Compound  Space group  Functional  Remark  Result
Al0.5Ga0.5N/Mg0.125Zn0.875O on GaN(0001)  -  ML-HSE06 + SOC  this method failed a lab check  CBO (Mg0.125Zn0.875O − Al0.5Ga0.5N) -0.82 eV
(0 0 1)-oriented PtPd2In surface  Pmma  ML-RPBE  -  energy of adsorption of CO (GGA-RPBE) -1.25 eV